## ErSb on diamond(110)
ML-r²SCAN with HSE06 band edges results
remark: this method failed a lab check; 4f levels left out
Schottky barrier Φ_n: 4.19 eV

## FeCPt2(110) surface in P4/mmm
ML-r2SCAN results
work function: 4.86 eV

## Rb3AlSe3(010) surface in C2/m, from the bulk band edges
ML-HSE06 results
ionization potential (IP): 3.94 eV

## NiAl(110) bonded to matlockite-type BiOCl(001)
ML-r²SCAN+rVV10 with HSE06 band edges results
Schottky barrier Φ_n: 0.31 eV

## GaAs0.25Sb0.75/AlAs0.25Sb0.75 heterostructure, strained to InP (001)
ML-HSE06+SOC results
remark: this method failed a lab check
valence band step from AlAs0.25Sb0.75 to GaAs0.25Sb0.75: 0.44 eV

## monolayer GaSe supported on ZrSiSe
ML-r²SCAN+rVV10 results
unrelaxed separation energy per unit area: 0.26 J/m2

## Zn3Al2TeS5 in R3
ML-r2SCAN results
high-frequency dielectric constant ε_∞: 5.35

## CaErZn2InRh in Cm
ML-r2SCAN results
compression modulus: 70 GPa

## LiH3F4 in R-3c, (10-11) surface
ML-r2SCAN results
ionization potential (IP): 9.36 eV

## fergusonite HoTaO4 in C2/c, native Ta interstitial
ML-r²SCAN with HSE06 band edges results
remark: further charges may be stable; 4f levels left out
charge-state transition level (1+/0) referenced to the VBM: 4.40 eV

## monolayer BiOCl supported on Ti(0001)
ML-r²SCAN+rVV10 results
unrelaxed separation energy per unit area: 5.40 J/m2

## AlOF in Pca21, temperature: 300
ML-r2SCAN results
direction-averaged phonon thermal conductivity of the isotopically pure crystal at 300 K from the Boltzmann transport equation with r2SCAN: 7.4 W/(m·K)

## Na2InBiI4 in R3m, 300 K
ML-r²SCAN+rVV10 results
lattice thermal conductivity κ_pure of isotopically pure material: 0.53 W/(m·K)

## CoIn2GaO6 in Amm2
ML-HSE06 results
estimated bandgap: 2.98 eV

## C12H24TiSe10O10 in P-1
ML-r²SCAN+rVV10 results
CBM effective mass: 3.9 mₑ

## crystalline MoScN2 on top of ZrO2
ML-r2SCAN results
remark: a learned potential made the glass
unrelaxed interfacial separation energy per unit area: 2.20 J/m2

## monolayer BiOI supported on TiC(100)
ML-r²SCAN+rVV10 with HSE06 band edges results
remark: this method failed a lab check
Schottky barrier Φ_n: -0.18 eV

## CeMnPuO6 in P42nm, V_{Pu} migration, ion charge: 2, path: the easiest
ML-HSE06 on a learned potential's paths results
activation energy for migration: 2.65 eV

## a-Fe61Zr21Co7Si11 (at.%)
ML-r2SCAN results
remark: a learned potential made the glass
density: 7.13 g/cm³

## ekanite (Ca2ThSi8O20), Al at the Si position
ML-HSE06 results
remark: further charges may be stable
acceptor ionization energy (0/1-): 1.20 eV

## CsGdCd2Hg4S8 in P-1
ML-r²SCAN and r²SCAN+rVV10 results
total (electronic + ionic) dielectric constant: 12.8

## IrSi/AlGaN2(10-10) interface
ML-r2SCAN results
interface energy: 1.72 J/m2

## Sr5Br8I2 in P63mc
ML-r²SCAN+rVV10 results
hole eff. mass: 2.96 mₑ

## BaPdP2O7 in Pnma, single Pd ↔ P site swap, charge: 0
ML-r2SCAN results
formation energy of a pair of neighbouring anti-site defects: 5.38 eV